Estimates, from a fitted model

compound | ML-estimated Debye characteristic temperature [K]
TbGe2Ir3 is 314
CePt3B0.32Ge0.68 is 221
CaRu0.8Cu1.2Sb2 (I4/mmm, #139) is 243
CoInO6Sc2 is 550
Er0.6Dy0.4Ni0.96Sb is 310
HfIr6B6 is 319
GeAu2Bi is 143
Nb2Hg2O7 is 305
HfNb is 164
GdRhC2 is 366
TiCrSb is 333
Ta4PdAu (F-43m, #216) is 261
BaHgP is 194
Cr0.73Ru0.27 is 487
K3Hf6Co14H5Pt is 291
Zr2Sc2PtSb is 279
ErPd2O2 is 287
Ba0.89Rh0.04Ir3.96Si12 is 378
Rb3Ho is 71.6
CsOs2S6 is 193
LaCu3Sn4O12 is 512
TiOS (P-3m1, #164) is 417
LuNaP2 is 296
MgNi3N is 342